Estimates, from a fitted model

Each compound, then its ML-estimated Debye temperature Θ_D [kelvins]
PrGe₂In₂: 223
W₃In intermetallic: 333
Rb1.66Fe0.4Ti7.6O16: 521
manganese antimonide Mn₃Sb₂: 226
ScAl₄Au₂ intermetallic: 347
HfPt₂Al intermetallic: 231
Sr₀.₈Ca₀.₂PPd₃: 233
lead strontium telluride Pb₀.₉Sr₀.₁Te: 169
NdSi₂Rh₃: 434
manganese iron boride Mn₀.₂₅Fe₀.₇₅B: 735
DyGaHfTiV [Im-3m]: 265
osmium silicide OsSi₂: 492
CoAu₅ intermetallic: 179
iron cobalt silicide Fe₃Co₂Si₃: 562
KCrCuRuO6: 321
strontium indium titanium oxide Sr₃In₂Ti₃O₁₂: 507